Predictions of a model fitted to DFT for materials that may not exist (not simulated directly)

| crystal | symmetry | system | theory | lattice thermal conductivity κL for 100 nm grains [W/(m K)] |
|---|---|---|---|---|
| LiZnF3 | Pnma, orthorhombic | at a temperature of 300 K | ML-r²SCAN | 2.4 |
| CuZnCl4 | C2/c, monoclinic | at a temperature of 300 K | ML-r²SCAN | 0.9 |
| NaBiO2 | Cmcm, orthorhombic | at a temperature of 300 K | ML-r²SCAN | 2.8 |
| Li3TaTe2Se2 | P1 | at 300 K | ML-r2SCAN+rVV10 | 1.2 |
| CsYZnTe3 | Cmcm, orthorhombic | at a temperature of 300 K | ML-r2SCAN+rVV10 | 1.0 |
| MnFe3(P2O7)2 | P2_1/c, monoclinic | at a temperature of 300 K | ML-r2SCAN+U | 2.2 |
| Al3InCu6Sb2Se12 | P-1, triclinic | at a temperature of 300 K | ML-r²SCAN | 0.8 |
| β-ZrNBr | - | at a temperature of 300 K | ML-r2SCAN+rVV10 | 8 |
| Al2CuBeO4 | P-6m2 | at 300 K | ML-r²SCAN | 28 |
| Bi2Si3O9 | P6_3/m, hexagonal | at a temperature of 300 K | ML-r²SCAN | 1.9 |
| BaMnSe2 | Cccm | at 300 K | ML-r2SCAN+rVV10 | 1.1 |
| Ag3NbSe4 | P-43m | at 300 K | ML-r2SCAN+rVV10 | 1.1 |
| As | R-3, rhombohedral | at a temperature of 300 K | ML-r2SCAN+rVV10 | 5 |
| chalcopyrite BeSnN2 | - | at a temperature of 300 K | ML-r²SCAN | 12 |
| In2Ge2O7 | P-4, tetragonal | at a temperature of 300 K | ML-r²SCAN | 2.2 |
| SrBe2CuO4 | R-3m | at 300 K | ML-r²SCAN | 7 |